Approximate values: calculated results with some random noise added.

The short answer is that the approximate HSE06 + SOC band offset VBM(Al0.625Ga0.375As0.9375P0.0625) − VBM(In0.125Al0.875As0.375P0.625) for Al0.625Ga0.375As0.9375P0.0625/In0.125Al0.875As0.375P0.625 on GaAs(110) is about 0.3 eV.
For the migration energy in the (0 0 1) plane for diffusion of interstitial Co in bulk 2H-WSe2 (q = 0, unpaired electrons: 1) (remark: At the lowest form or the saddle a carrier is only weakly bound, and spreads over much of the supercell), the approximate HSE06 value is 0.78 eV.
System: crystalline NbPd on a-ZrO2, interfacial oxygen 4.5 nm⁻² (remark: a learned potential made the glass); functional: approximate r²SCAN; unrelaxed W_sep: about 3.85 J/m^2.
Method: approximate r²SCAN; property: E_mig for 3D diffusion; structure: diffusion of interstitial Ti in zinc-blende GaSb (q = +1, unpaired electrons: 3) (remark: The search reached its limit of time before it had tried every likely hop, so a lower path is likelier than usual); value: 1.9 eV.
For diffusion of interstitial O in zinc-blende ZnTe (q = -2), approximate r²SCAN gives the E_mig for 3D diffusion as 1.5 eV.
The lowest site segregation energy ΔE_seg obtained with approximate r²SCAN for Te in hcp Co at 550 K is about -0.3 eV.
Within the approximate r²SCAN approximation, the minimum computed energy of the pair at 4.01 Å relative to the pair at its shortest separation (total charge -2) for the In-Ga pair (In(Ge)–Ga(Ge)) in diamond-cubic Ge (Fd-3m, cubic) takes the value -0.5 eV.
When the Ga-Ga pair (Ga(As)–Ga(As)) in zinc-blende GaAs (F-43m, cubic) is treated with approximate HSE06, the E_bind (neutral defects, positive = bound) is 0.9 eV.
The table lists the approximate HSE06 metastable E_CBM - E(+3/+4) for the Ga-C pair (Ga(Al)–C(N)) in w-AlN as about 4.9 eV.
For the E_mig for 3D diffusion for diffusion of interstitial In in zinc-blende ZnSe (q = +1), the approximate HSE06 value is 0.6 eV.
Question: For 4H-SiC(000-1) with a PdSb2 overlayer (remark: this method failed its lab check), what is the electron injection barrier in approximate r2SCAN with HSE06 band edges? Answer: about 1.51 eV.
The short answer is that the approximate PBE0 E_bind ((V(Ca)–V(Ca))^{0} from V(Ca)^{0} + V(Ca)^{0}, positive = bound) for a calcium divacancy (V(Ca)–V(Ca)) in alpha-CaF2 (remark: the host may rearrange around v_Ca–v_Ca(0); the host may rearrange around v_Ca(0)) is 1.73 eV.
When WTeS on PdSe2 (remark: this method failed a lab check: barrier for holes) is treated with approximate r2SCAN+rVV10 with HSE06 band edges, the band offset VBM(PdSe2) − VBM(WTeS) is about -0.07 eV.
